Calculated results with some random noise added

Crystal	Symmetry	Case	Theory	Remark	Result
monoclinic HfO2	-	C_O-Cu_i pair	approximate HSE06	C_O–Cu_i(+5) may not be converged; a level of C_O–Cu_i may be missing	energy lowering upon pairing, C_O(+4) + Cu_i(+1) → C_O–Cu_i(+5) -0.62 eV
BAs	F-43m	Ar interstitial carrying total charge 0, zinc-blende	approximate HSE06	-	migration energy (in all three dimensions) 1.43 eV
HfZrO4	Pc	nearest-neighbour configuration of Sc on the Hf sublattice and C on the O sublattice, an ordered alloy	approximate HSE06	-	association energy for C_O(+3) + Sc_Hf(-1) → C_O–Sc_Hf(+2) 0.62 eV
BN	P63/mmc	+2 state of the W interstitial, hexagonal, unpaired electrons: 2	approximate r2SCAN	-	migration enthalpy (within the (0 0 1) plane) 1.78 eV
C-type Y2O3	-	F_O-F_O complex	approximate HSE06	-	binding energy (attraction positive) for F_O(-1) + F_O(-1) → F_O–F_O(-2) 0.13 eV
Ge	Fd-3m	migration of interstitial ruthenium, diamond-cubic, charge 0, unpaired electrons: 2	approximate r2SCAN	-	migration barrier (in all three dimensions) 0.85 eV
hexagonal La2O3	-	-1 state of interstitial Sb atoms	approximate HSE06	-	migration barrier (within the (0 0 1) plane) 0.04 eV
zinc-blende GaP	-	N substituting P and migrating via a P vacancy with charge -1	approximate r2SCAN	-	rate-limiting migration barrier (in all three dimensions) 2.36 eV
α-GaN	-	nearest-neighbour configuration of N at an interstitial site and one P atom in place of a host N atom	approximate HSE06	-	reaction energy gain for P_N(0) + N_i(+1) → P_N–N_i(+1) 0.49 eV
zinc-blende CdTe	F-43m	P_Te substitutional defect immediately neighbouring one P atom in place of a host Te atom	approximate HSE06	a lower state of P_Te–P_Te(+1) may be missing; the host may rearrange around P_Te(+1)	binding energy of the complex formed via P_Te(-1) + P_Te(+1) + h⁺ → P_Te–P_Te(+1) 1.24 eV
w-AlN	-	Be_Al-Mg_Al pair	approximate HSE06	-	binding energy (positive if they attract) (between neutral defects) 0.43 eV
Nb	Im-3m	Zn migration by the vacancy mechanism, bcc, on Nb's site, paired with a vacancy of Nb	approximate r2SCAN	-	hopping barrier for long-range diffusion (in all three dimensions) 0.87 eV
4H-SiC	-	Ga_Si substitutional defect in the first coordination shell of B on the C sublattice	approximate HSE06	B_C–Ga_Si(+4) can rearrange into a lower defect; B_C–Ga_Si(+4) may not be converged; at or just beyond a band edge in HSE06	ε(+4/0) above the valence band maximum -0.21 eV
silicon	-	S occupying one Si site immediately neighbouring one Pt atom in place of a host Si atom	approximate HSE06	-	transition level below conduction band (0/-2) -0.17 eV
monoclinic ZrO2	-	C at a site normally held by O and one C atom in place of a host O atom side by side	approximate HSE06	a level of C_O–C_O may be missing	ε(+2/+1) − E_V 3.73 eV
beta-Ga2O3	C2/m	F on O's site next to Sn on Ga's site	approximate HSE06	-	energy released by the reaction F_O(+1) + Sn_Ga(+1) → F_O–Sn_Ga(+2) -0.93 eV
zinc-blende InP	-	nearest-neighbor pair of a N atom occupying a P site and Cd replacing an In atom	approximate HSE06	-	charge-conserving binding energy for Cd_In(-1) + N_P(0) → Cd_In–N_P(-1) -0.01 eV
crystalline InGaZnO4, with Ga and Zn ordered in rows	-	V_In vacancy paired with a H atom at an interstitial site	approximate HSE06	v_In–H_i(+2) can rearrange into a lower defect; the host may rearrange around v_In–H_i(+2); the host may rearrange around v_In–H_i(+1)	transition level for +2/+1 relative to the VBM 0.29 eV
GeO2	P42/mnm	Zn atom at an interstitial site carrying total charge +2, rutile	approximate r2SCAN	-	migration barrier (along [0 0 1]) 0.18 eV
α-Al2O3	R-3c	Ca replacing an Al atom paired with substitutional Ti on the Al sublattice	approximate HSE06	-	binding energy (positive if they attract) (between neutral defects) 3.62 eV
diamond (C)	-	complex of an Al_C substitution and oxygen on the carbon site	approximate HSE06	-	thermodynamic -1/-2 level above the valence band 4.75 eV